melt-quenched amorphous Te0.71In0.22Sb0.07 / ML-r2SCAN+rVV10 (remark: a learned potential made the glass) / formation energy -0.14 eV/atom
Cu4GeP10 in #43 / ML-DFT-r2SCAN / hole mass 0.70 m_e